* Mn3Al9Ge (space group P63/mmc), Mn and Al on each other's sites, charge: 0: ML-r²SCAN formation energy of a close antisite pair 1.17 eV
* PdSe2 (palladium diselenide) (space group #166), paired Pd-on-Se and Se-on-Pd antisites, charge: 0: ML-r2SCAN+rVV10 formation energy of a close antisite pair 2.06 eV
* NPtTi3 (space group #74), paired Ti-on-Pt and Pt-on-Ti antisites, charge: 0: ML-r²SCAN formation energy of a close antisite pair 4.26 eV
* Au5Na (space group #191), paired Au-on-Na and Na-on-Au antisites, charge: 0: ML-r²SCAN formation energy of a close antisite pair 1.48 eV
* Cu6Ge5S3Te6 (space group #82), paired Cu-on-Ge and Ge-on-Cu antisites, charge: 0: ML-r2SCAN+rVV10 formation energy of a close antisite pair 0.72 eV
* Mo3Zr8 (space group C2/m), Zr and Mo on each other's sites, charge: 0: ML-r²SCAN formation energy of a close antisite pair 0.51 eV
* BiO3Sb (space group #160), paired Bi-on-Sb and Sb-on-Bi antisites, charge: 0: ML-r2SCAN+rVV10 formation energy of a close antisite pair 0.04 eV
* F3Ge3O4P (space group #146), paired F-on-O and O-on-F antisites, charge: 0: ML-r²SCAN formation energy of a close antisite pair 1.18 eV
* ScGe3 (space group Pm-3m), Ge and Sc on each other's sites, charge: 0: ML-r²SCAN formation energy of a close antisite pair 1.58 eV
* K3S4 (space group P63/m), K and S on each other's sites, charge: 0: ML-r²SCAN formation energy of a close antisite pair 2.82 eV
* Sr2Ag5ScS6 (space group C2/m), Ag and Sc on each other's sites, charge: 0: ML-r²SCAN formation energy of a close antisite pair 0.89 eV
* Fe3IrTe4Th8 (space group #166), paired Fe-on-Ir and Ir-on-Fe antisites, charge: 0: ML-r2SCAN+rVV10 formation energy of a close antisite pair -0.04 eV